Estimates from a network trained on simulations:

According to ML-r²SCAN with HSE06 band edges, Cu on Ca's site in Ca2CuAgP2 [P63/mmc] (in the growth that favours it most) (remark: further charges may be stable) has an energy of defect formation with the Fermi level at the gap centre of 0.58 eV.

At the ML-r²SCAN with HSE06 band edges level, an I dopant on a Se site in ordered Mg0.25Zn0.75Se [No. 121] (at the chemical potential limit most favorable to the defect) (remark: further charges may be stable) shows an energy of defect formation with the Fermi level at the gap centre of 0.44 eV.

At the ML model of the study of a defect (r²SCAN, against HSE06's band edges, with one trapped carrier's self-interaction removed) level, interstitial H in KMg2BiTe [Pnma] (remark: further charges may be stable) shows a defect formation energy at mid-gap under the most favorable growth conditions of 1.30 eV.

According to an ML model of the study of a defect (r²SCAN, against HSE06's band edges), a W dopant on a Bi site in orthorhombic bismuth metasilicate [No. 36] (remark: further charges may be stable) has a defect formation energy at mid-gap under the most favorable growth conditions of 1.59 eV.

According to an ML model of the study of a defect (r²SCAN, against HSE06's band edges), a Ga interstitial defect in O5 Ti1 Y2 [No. 62] (remark: further charges may be stable) has a defect formation energy at mid-gap under the most favorable growth conditions of 1.09 eV.

According to ML-r²SCAN+rVV10 with HSE06 band edges, a Rb dopant on a Ca site in Ca2 P2 Sr1 [No. 164] (at the chemical potential limit most favorable to the defect) (remark: further charges may be stable) has an energy of defect formation with the Fermi level at the gap centre of 1.08 eV.

According to ML-r²SCAN+rVV10 with HSE06 band edges, a Se-on-Ge antisite in Ge1 In2 Se1 [No. 122] (at the chemical potential limit most favorable to the defect) (remark: further charges may be stable) has an energy of defect formation with the Fermi level at the gap centre of -0.12 eV.

At the ML model of the study of a defect (r²SCAN+rVV10, against HSE06's band edges) level, interstitial H in MgHgZn2Se4 [I-42m] (remark: further charges may be stable) shows a defect formation energy at mid-gap under the most favorable growth conditions of 1.43 eV.

According to ML-r²SCAN with HSE06 band edges, a Mg-site vacancy in Cd4 Hg8 Mg1 Te16 Zn3 [No. 2] (at the chemical potential limit most favorable to the defect) (remark: further charges may be stable) has an energy of defect formation with the Fermi level at the gap centre of 0.78 eV.

At the ML model of the study of a defect (r²SCAN, against HSE06's band edges) level, a N dopant on an O site in alpha-potassium lutetium tungstate (remark: further charges may be stable) shows a defect formation energy at mid-gap under the most favorable growth conditions of 2.16 eV.

According to ML-r²SCAN with HSE06 band edges, a F dopant on a S site in Cd1 S2 [No. 205] (at the chemical potential limit most favorable to the defect) (remark: further charges may be stable) has an energy of defect formation with the Fermi level at the gap centre of 0.42 eV.

At the ML-r²SCAN with HSE06 band edges level, a Li dopant on a Zn site in ZnGeAs2 (zinc germanium arsenide) [No. 122] (at the chemical potential limit most favorable to the defect) (remark: further charges may be stable) shows an energy of defect formation with the Fermi level at the gap centre of 0.23 eV.

According to ML-r²SCAN with HSE06 band edges, an Ir-on-Bi antisite in Bi1 Ir1 O8 Y2 [No. 65] (at the chemical potential limit most favorable to the defect) (remark: further charges may be stable) has an energy of defect formation with the Fermi level at the gap centre of 0.31 eV.

At the ML-r²SCAN with HSE06 band edges level, a N dopant on an O site in Al2 Ba1 O14 P4 [No. 2] (at the chemical potential limit most favorable to the defect) (remark: further charges may be stable) shows an energy of defect formation with the Fermi level at the gap centre of 2.02 eV.

At the ML-r²SCAN with HSE06 band edges level, In on Cd's site in CdZnS2 [Pna21] (in the growth that favours it most) (remark: further charges may be stable) shows an energy of defect formation with the Fermi level at the gap centre of -0.32 eV.

At the ML model of the study of a defect (r²SCAN, against HSE06's band edges) level, a Cd interstitial defect in Mn1 O11 Rh3 W1 [No. 143] (remark: further charges may be stable) shows a defect formation energy at mid-gap under the most favorable growth conditions of 2.80 eV.

According to ML-r²SCAN with HSE06 band edges, a Cl dopant on an O site in Ba6 Nb4 O18 Sn1 [No. 166] (at the chemical potential limit most favorable to the defect) (remark: further charges may be stable) has an energy of defect formation with the Fermi level at the gap centre of 1.41 eV.

According to an ML model of the study of a defect (r²SCAN, against HSE06's band edges, with one trapped carrier's self-interaction removed), Zr on Al's site in Zn2AlO2N [Cmc21] (remark: further charges may be stable) has a defect formation energy at mid-gap under the most favorable growth conditions of 0.49 eV.

At the ML-r²SCAN with HSE06 band edges level, a F dopant on an O site in Ba3 O9 W1 Y2 [No. 139] (at the chemical potential limit most favorable to the defect) (remark: further charges may be stable) shows an energy of defect formation with the Fermi level at the gap centre of -0.96 eV.

At the ML-r²SCAN with HSE06 band edges level, interstitial F in Ba1 F7 Sb1 [No. 2] (at the chemical potential limit most favorable to the defect) (remark: further charges may be stable) shows an energy of defect formation with the Fermi level at the gap centre of 1.37 eV.

At the ML-r²SCAN+rVV10 with HSE06 band edges level, interstitial Te in Mg3 Se1 Te2 [No. 9] (at the chemical potential limit most favorable to the defect) (remark: further charges may be stable) shows an energy of defect formation with the Fermi level at the gap centre of 1.99 eV.

At the ML model of the study of a defect (r²SCAN, against HSE06's band edges) level, a Cr dopant on a Ge site in Ge1 In4 S4 [No. 205] (remark: further charges may be stable) shows a defect formation energy at mid-gap under the most favorable growth conditions of 2.12 eV.

At the ML-r²SCAN with HSE06 band edges level, a H interstitial defect in Ga1 Ni2 Sb1 Ti2 [No. 122] (at the chemical potential limit most favorable to the defect) (remark: further charges may be stable) shows an energy of defect formation with the Fermi level at the gap centre of 0.84 eV.

According to ML-r²SCAN with HSE06 band edges, a Eu dopant on a Mg site in MgTiO3 (magnesium titanate) [No. 161] (at the chemical potential limit most favorable to the defect) (remark: further charges may be stable) has an energy of defect formation with the Fermi level at the gap centre of 0.60 eV.